formula, symmetry, method, remark, result
nickel monoaluminide (110)/orthorhombic perovskite-type lanthanum scandate (100) interface, -, ML-r²SCAN+rVV10 with HSE06 band edges, -, electron barrier 2.21 eV
Au3In/6H-SiC (0001) stack, -, ML-r²SCAN with HSE06 band edges, this method failed a lab check, electron barrier 1.29 eV
Al0.0625Ga0.9375As0.3125P0.6875/ZnSe0.875Te0.125 on Si(001), -, ML-HSE06 + SOC, this method failed a lab check, hole barrier from the first layer into the second 0.20 eV
PdP2, No. 15, ML-r2SCAN, -, energy of formation -0.48 eV/atom